Surrogate-model predictions for real and hypothetical materials (not calculations).

CoAgSrF6 (No. 163)
functional: ML-DFT-r2SCAN
remark: without LO-TO splitting
maximum zone-center phonon frequency (no LO-TO splitting): 522 cm^-1

crystalline TaHfN2 on an amorphous Al2O3 substrate, interfacial oxygen 4.5 nm⁻²
functional: ML-DFT-r2SCAN
remark: a learned potential made the glass
unrelaxed work of separation: 4.53 J m⁻²

thallium tellurite (Tl2TeO3) (No. 14), interstitial Ga, at the defect's most favorable μ limit
functional: ML-r²SCAN+rVV10 with HSE06 band edges
remark: further charges may be stable
formation energy for E_F in the middle of the band gap: 2.31 eV

Ga4Co4Ca3 (No. 217), neutral vacant Ga site, Ga-rich conditions
functional: ML-DFT-r2SCAN
defect formation enthalpy ΔH_f: 2.25 eV

Zr2K7Cs2Ge2F25 (No. 149)
functional: ML-r²SCAN+U
predicted VBM–CBM gap: 6.69 eV

HgCuSc3LaBa2O10 (No. 7)
functional: ML-DFT-HSE06
high-frequency dielectric constant: 4.43

In2GaSb3 (No. 9), vacant In site, at the defect's most favorable μ limit
functional: ML-r²SCAN+rVV10 with HSE06 band edges
remark: further charges may be stable
formation energy for E_F in the middle of the band gap: 1.96 eV

amorphous Si92Al8 oxide
functional: ML-DFT-HSE06
remark: a learned potential made the glass
predicted E_g including tail states: 6.26 eV

film of Mo (110) on PbWO4 (101) (scheelite type)
functional: ML-r²SCAN+rVV10 with HSE06 band edges
barrier height Φ_Bn: 1.41 eV

crystalline Al3Mo on an amorphous ZrO2 substrate
functional: ML-DFT-r2SCAN
remark: a learned potential made the glass
unrelaxed work of separation: 2.09 J m⁻²

Pb8CsSe4Br9 (No. 14)
functional: ML-r²SCAN+rVV10
shear modulus: 11.7 GPa

LuBO2 (No. 194), (10-11)-oriented surface, from the bulk band edges
functional: ML-DFT-r2SCAN
ionization potential (IP): 3.73 eV

BaH2 (Pnma)
functional: ML-DFT-r2SCAN
static dielectric constant κ: 11.0

KPd4Nb2F4 (P-42m)
functional: ML-DFT-r2SCAN
compression modulus: 56 GPa

Cu2SnTe3 (010) on top of Rb2HgO2 (001)
functional: ML-r²SCAN+rVV10 with HSE06 band edges
remark: this method failed a lab check
barrier height Φ_Bn: 2.68 eV

a-(SnO2)0.795(Al2O3)0.114(In2O3)0.09
functional: ML-r²SCAN+rVV10
remark: a learned potential made the glass
E-modulus: 133 GPa